Machine-learning estimates, not calculations

[ML-r2SCAN+rVV10] CsH(100) [Fm-3m]/Sr2TiO4(001) [I4/mmm] junction: ideal work of separation (W_sep) = 0.3 J m⁻²
[ML-r2SCAN+rVV10] P4132 Ta3Al2C(100) on Fd-3m MgCu2(110): ideal work of separation (W_sep) = 3.6 J m⁻²
[ML-r2SCAN+rVV10] Ir4Si5(10-1) [P2_1/m]/Os(0001) [P6_3/mmc] junction: ideal work of separation (W_sep) = 4.3 J m⁻²
[ML-r2SCAN+rVV10] NaTaO3(010) (orthorhombic perovskite structure)–Rh(111) interface (remark: this method failed a lab check: a work of adhesion's change between two substrates): separation work = 0.8 J m⁻²
[ML-r2SCAN+rVV10] MgGa2O4(001) (spinel structure)–Zr(0001) interface (remark: this method failed a lab check: a work of adhesion's change between two substrates): separation work = 2.4 J m⁻²
[ML-r2SCAN+rVV10] WSi2(110) [I4/mmm]/Hf2S(0001) [P6_3/mmc] junction: ideal work of separation (W_sep) = 4.3 J m⁻²
[ML-r2SCAN+rVV10] Ga-terminated Ti2GaC(0001) (211 MAX structure)–Ir(111) interface (remark: this method has passed no lab check, and failed one on pairs that react): separation work = 4.4 J m⁻²
[ML-r2SCAN+rVV10] Ti5Si3(10-10) [P6_3/mcm]/NbTe2(20-1) [C2/m] junction: ideal work of separation (W_sep) = 2.1 J m⁻²
[ML-r2SCAN+rVV10] LaNi2(111) [Fd-3m]/Mo(111) [Im-3m] junction: ideal work of separation (W_sep) = 3 J m⁻²
[ML-r2SCAN+rVV10] Bi2Ru2O7(100) [Fd-3m]/ZnS(110) [F-43m] junction (remark: this method failed a lab check: work of separation): ideal work of separation (W_sep) = 0.9 J m⁻²
[ML-r2SCAN+rVV10] Au(110) [Fm-3m]/ThCu2P2(0001) [P-3m1] junction (remark: this method failed a lab check: work of separation): ideal work of separation (W_sep) = 1.7 J m⁻²
[ML-r2SCAN+rVV10] Au(110) [Fm-3m]/Tc(0001) [P6_3/mmc] junction: ideal work of separation (W_sep) = 3.2 J m⁻²